## Cs2HfS3 (space group Cmcm)
ML-HSE results
estimated energy band gap: 2.93 eV

## barium niobium oxide (Ba4Nb6O19) (space group I23)
ML-HSE results
estimated energy band gap: 2.92 eV

## Ba6YMn(BO3)6 (space group P-1)
ML-HSE results
estimated energy band gap: 2.95 eV

## iron molybdenum oxide (Fe2MoO6) (space group P321)
ML-PBE0 results
estimated energy band gap: 3.57 eV

## Na3CdSbO5 (space group P-1)
ML-HSE results
estimated energy band gap: 3.32 eV

## NaZnAsO4·2H2O (space group P-1)
ML-HSE results
estimated energy band gap: 5.37 eV

## nickel iridium arsenide (NiIrAs6) (space group C2/m)
ML-HSE results
estimated energy band gap: 0.00 eV

## potassium copper oxide (K7Cu3O8) (space group P-1)
ML-HSE results
estimated energy band gap: 2.49 eV

## Zn13SiI2O22 (space group Pm)
ML-HSE results
estimated energy band gap: 2.33 eV

## CeHCl5 (space group C2/c)
ML-HSE results
estimated energy band gap: 2.76 eV

## strontium zirconium oxide (Sr4Zr3O10) (space group Fmm2)
ML-HSE results
estimated energy band gap: 5.08 eV

## Y2Sb5PbO12 (space group P31m)
ML-DD-r²SCANH with spin-orbit coupling results
estimated energy band gap: 2.99 eV

## thallium barium iodide (Tl4BaI6) (space group Pbam)
ML-HSE results
estimated energy band gap: 3.14 eV

## Cs2K4CdP2Te (space group R-3m)
ML-DD-r²SCANH with spin-orbit coupling results
estimated energy band gap: 2.35 eV

## magnesium nickel oxide (MgNiO2) (space group Cmmm)
an ML model of an optimally tuned hybrid with spin-orbit coupling results
estimated energy band gap: 5.36 eV

## radium actinium cobalt oxide (Ra2Ac2Co4O11) (space group P2/m)
ML-HSE results
estimated energy band gap: 0.03 eV